Machine-learning estimates, not calculations

surrogate HSE06 gives Si on Hf's site next to interstitial Mn in monoclinic HfO2 an energy released by the reaction Si_Hf(0) + Mn_i(-1) → Si_Hf–Mn_i(-1) of 1.51 eV.

surrogate HSE06 gives Sn occupying one Mg site adjacent to substitutional C on the O site in periclase (MgO) a binding energy (Fermi level at the conduction band's bottom) of 1.2 eV.

ML-predicted HSE06 predicts that a Pd_Si substitution next to a manganese atom at an interstitial site in silicon has a binding energy at E_F = the conduction band's bottom of 1.43 eV.

ML-predicted HSE06 predicts that carbon on the nitrogen site next to phosphorus replacing a nitrogen atom in wurtzite AlN (P63mc) has a binding energy (positive if they attract) (C_N(0) + P_N(0) → C_N–P_N(0)) of 0.54 eV.

ML-predicted HSE06 gives C in place of one Ge atom next to an In atom occupying a Ge site in rutile GeO2 (P42/mnm) a charge-conserving binding energy for C_Ge(0) + In_Ge(0) → C_Ge–In_Ge(0) of 1.02 eV.

ML-predicted HSE06 gives the Co_i defect paired with the Al_In substitutional defect at nearest-neighbour distance in zinc-blende InP a binding energy of the complex formed via Al_In(0) + Co_i(+2) → Al_In–Co_i(+2) of 0.09 eV.

ML-HSE06 gives Sc on the Cd site next to interstitial O in zinc-blende CdTe an energy lowering upon pairing, Sc_Cd(+1) + O_i(0) → Sc_Cd–O_i(+1) of 0.32 eV.

ML-predicted HSE06 gives a single H interstitial next to the Re-on-Ga substitution in wurtzite GaN a binding energy (positive if they attract) (Re_Ga(+2) + H_i(+1) → Re_Ga–H_i(+3)) of -0.77 eV.

surrogate HSE06 gives Mo on Sc's site next to a vacancy of O in bixbyite Sc2O3 a binding energy for Mo_Sc(-1) + v_O(-1) → Mo_Sc–v_O(-2) of 1.6 eV.

surrogate HSE06 predicts that N at an interstitial site with Cr occupying one C site as its nearest neighbour in 4H-SiC (P63mc) has a binding energy (positive if they attract) (Cr_C(0) + N_i(-1) → Cr_C–N_i(-1)) of 0.95 eV.

estimated HSE06 gives an extra, interstitial Cu atom beside Hf at a Cu site in cuprite Cu2O a reaction energy gain for Hf_Cu(0) + Cu_i(0) → Hf_Cu–Cu_i(0) of 1.35 eV.

estimated HSE06 gives the Al_Si-Fe_Si pair in α-quartz SiO2 a pair binding energy (Al_Si(0) + Fe_Si(0) → Al_Si–Fe_Si(0)) of 1 eV.

ML-HSE06 gives a nearest-neighbor pair of a missing O atom and a Ta_In substitution in bixbyite In2O3 a binding energy at E_F = the conduction band's bottom of -0.44 eV.

ML-predicted HSE06 predicts that Mg on Si's site next to N on O's site in ZrSiO4 (I41/amd) has an energy gain upon Mg_Si(-2) + N_O(-1) → Mg_Si–N_O(-3) of -1.45 eV.

ML-predicted HSE06 gives the first-neighbour pair formed by the In_Ga substitutional defect and As on the Ga sublattice in zinc-blende GaAs (F-43m) a neutral-state association energy of 0.08 eV.

surrogate HSE06 predicts that the Li interstitial next to the Ca_Al substitutional defect in α-Al2O3 has a reaction energy gain for Ca_Al(0) + Li_i(+1) → Ca_Al–Li_i(+1) of 0.34 eV.

surrogate HSE06 gives the Ge_Ga-Ga_i complex in β-Ga2O3 a binding energy (Fermi level at the conduction band's bottom) of 0.22 eV.

ML-estimated HSE06 predicts that the Ag_Ga-Cd_Ga pair in zinc-blende GaP has a binding energy (positive if they attract) (Ag_Ga(0) + Cd_Ga(-1) + h⁺ → Ag_Ga–Cd_Ga(0)) of 0.27 eV.

estimated HSE06 gives Ge on Ga's site next to Zn on Ga's site in InGaZnO4 (P2/m) (an ordered alloy) a binding energy with pair and constituents neutral of 2.86 eV.

ML-predicted HSE06 predicts that the first-neighbour pair formed by Sr on the Hf sublattice and one Mn atom in place of a host Hf atom in Hf0.5Zr0.5O2 in hafnia's polar orthorhombic form, with Hf and Zr in alternate (001) planes has a binding energy of the -5 complex of -0.74 eV.

surrogate HSE06 gives B on Zn's site next to interstitial Be in zinc-blende ZnSe a stabilization energy of the pair in B_Zn(+1) + Be_i(0) → B_Zn–Be_i(+1) of 1.3 eV.

estimated HSE06 predicts that Hf at a site normally held by Ti adjacent to one Ga atom in place of a host Ti atom in anatase TiO2 has a complex binding energy, Ga_Ti(+1) + Hf_Ti(0) → Ga_Ti–Hf_Ti(+1) of 0.1 eV.

ML-HSE06 gives As on O's site next to Ti on Ce's site in fluorite CeO2 a binding energy for all-neutral constituents of 1.37 eV.

ML-predicted HSE06 gives a Mg_Si substitution next to phosphorus in place of one silicon atom in sinoite (Si2N2O) a complex binding energy for total charge -1 of 1.95 eV.

ML-HSE06 gives a complex of an O atom occupying a C site and interstitial N in C (Fd-3m) a charge-neutral pair binding energy of 4.41 eV.

estimated HSE06 gives a complex of lanthanum on the zirconium site and phosphorus substituting for zirconium in monoclinic ZrO2 (P21/c) a pair binding energy for a Fermi level at the host's own trapped hole's level of 0.5 eV.

ML-HSE06 predicts that the first-neighbour pair formed by Zn occupying one La site and As occupying one O site in hexagonal La2O3 has a pair binding energy at total charge +2 of 2.32 eV.

surrogate HSE06 predicts that the Ni_i-O_i pair in 2H-WS2 (P63/mmc) has a pair binding energy at total charge +1 of 0.23 eV.

ML-predicted HSE06 gives Nb at a site normally held by Mo and Sb occupying one Mo site side by side in molybdenite (MoS2) (P63/mmc) a binding energy (positive if they attract) (Fermi level at the valence band's top) of -0.18 eV.

ML-estimated HSE06 gives a defect pair of a monovacancy and the vanadium interstitial in diamond-cubic germanium (Fd-3m) a complex binding energy for V_Ge¹⁻ + vanadiumᵢ²⁺ ⇌ (V_Ge–vanadiumᵢ)¹⁺ (positive if bound) of 2.23 eV.

surrogate HSE06 gives a complex of a Sc_Ge substitution and a V_Si vacancy in zinc-blende SiGe (an ordered alloy) a binding energy for E_F pinned at the valence band's top of 1.51 eV.

ML-predicted HSE06 gives La occupying one B site adjacent to interstitial Co in cubic BN a E_B (neutral) of 0.86 eV.